Estimated by a model fitted to DFT

In2O3 (Ia-3), Y migration by the interstitial mechanism, bixbyite, charge +3 by ML-predicted r²SCAN → migration barrier 1.7 eV
zinc-blende cadmium telluride, W hopping between interstitial positions, q=+1 by estimated r²SCAN → migration barrier 0.85 eV
monoclinic hafnium oxide, Co hopping between interstitial positions, q=+1 by ML-predicted HSE06 → migration barrier 3.02 eV
bixbyite scandium oxide, W hopping between interstitial positions, q=+6 by ML-predicted r²SCAN → migration barrier 2.46 eV